Estimates, from a fitted model

Columns: ML-estimated band-gap energy [electron volts]; ML-estimated mean atomic volume [Å³]; ML-estimated incompressibility [GPa]; ML-estimated Debye characteristic temperature [K]
PbTe0.45Se0.35S0.17O0.03: 0.35 30.0 45.3 168
Ge<sub>2</sub>NaP<sub>3</sub>: 1.76 22.2 42.2 308
O0.15S0.85: 2.66 24.0 9.4 194
Na<sub>0.25</sub>Cs<sub>0.75</sub>NO<sub>3</sub>: 4.25 16.95 19.1 204
Ag<sub>3</sub>O<sub>7</sub>PbSb<sub>3</sub>: 2.41 16.55 40.2 209
AlEu<sub>3</sub>FeS<sub>7</sub>: 1.36 21.6 64 272
Cd<sub>0.75</sub>Zn<sub>0.25</sub>Ga<sub>2</sub>Se<sub>4</sub>: 2.39 25.0 43.4 233
TaCd2N3: 1.94 14.10 132 288
Ge<sub>2</sub>STe: 0.85 24.0 38.7 201
Zn<sub>0.7</sub>Hg<sub>0.3</sub>Te: 1.15 29.4 46.8 188
Mg2GeS4: 3.15 20.5 56 375
BiFeS: 0.16 19.25 70 284
Cl<sub>2</sub>Cr<sub>2</sub>O<sub>11</sub>Se: 2.43 16.64 17.0 231
Ag<sub>2</sub>PbSe<sub>4</sub>Sn: 0.74 25.5 42.1 156
Ag<sub>2</sub>Hf<sub>2</sub>Pt<sub>2</sub>S<sub>11</sub>: 1.23 20.1 50.0 218
BBiSe<sub>4</sub>Sn: 1.13 25.7 26.6 163
Cl<sub>3</sub>CoLa<sub>19</sub>N<sub>9</sub>O<sub>15</sub>: 2.29 18.00 102 320
Ga<sub>0.995</sub>Ge<sub>0.005</sub>O: 3.39 14.56 101 388
ZnIr2MoO7: 1.39 11.24 196 377
Sr2Ta4Bi2O15: 3.66 13.55 116 382
Ga<sub>0.68</sub>In<sub>0.32</sub>N: 2.26 12.63 168 525
Cu<sub>2</sub>Hg<sub>0.4</sub>Zn<sub>0.6</sub>SnTe<sub>3</sub>Se: 0.60 27.1 53 203
In<sub>2</sub>S<sub>6</sub>SnTl<sub>2</sub>: 2.08 26.1 27.1 185
InGaAlSb<sub>2.25</sub>As<sub>0.75</sub> (space group Imm2, No. 44): 0.89 28.6 58 261